{"formula": "Y₂SiO₄(CO₃)", "sg": "P1̄", "xc": "ML-r²SCAN", "energy distance from the lowest conduction band to the next [eV]": 0.10}
{"formula": "In2LaYSe4", "sg": "P2/m", "xc": "ML-r2SCAN+rVV10", "density-of-states mass of conduction electrons [m_0]": 1.83}